Compound  Space group  Functional  D(E_F) [per eV per atom]
CsY2UIn3Au6  #6  ML-DFT (r2SCAN)  0.460
SrBiAu  #62  ML-DFT (r2SCAN)  0.0536
Al2NiIrRh5  #189  ML-DFT (r2SCAN)  0.75
Mg4RhIrSn2  #8  ML-DFT (r2SCAN)  0.347